Machine-learning estimates, not calculations

Formula & Space group & System & Method & Remark & Result \\
\hline
rutile GeO2 & P42/mnm & Zn_Ge substitutional defect paired with Ti at a site normally held by Ge at nearest-neighbour distance & estimated HSE06 & shallow levels aren't counted & transition level above valence band (+1/0) 0.19 eV \\
Al2O3 & - & interstitial Fe atoms with charge +2, θ-phase & surrogate r2SCAN & - & migration barrier 0.57 eV \\
HfZrO4 & Pc & B on Zr's site next to Ta on Zr's site, an ordered alloy & ML-HSE06 & - & complex binding energy for total charge +1 0.27 eV \\
rutile TiO2 & P42/mnm & single Hf atom replacing Ti as a nearest neighbour of Ga occupying one Ti site & estimated HSE06 & - & binding energy (positive if they attract) (Ga_Ti(-1) + Hf_Ti(0) → Ga_Ti–Hf_Ti(-1)) -0.04 eV \\